{"compound": "K2Cu2NbS4", "space_group": "R-3", "method": "ML-DFT (r2SCAN)", "formation energy per atom [eV atom⁻¹]": -1.03}
{"compound": "Sr2SiS3", "space_group": "Cmc21", "system": "(100) surface", "method": "ML-DFT (r2SCAN)", "ionization potential (IP) [eV]": 3.84}
{"compound": "HfPb on amorphous ZrO2", "method": "ML-DFT (r2SCAN)", "remark": "a learned potential made the glass", "unrelaxed work of adhesion [J/m²]": 1.78}
{"compound": "melt-quenched amorphous As16Ge35S49", "method": "ML-r2SCAN+rVV10", "remark": "a learned potential made the glass", "ΔE_form [eV atom⁻¹]": -0.16}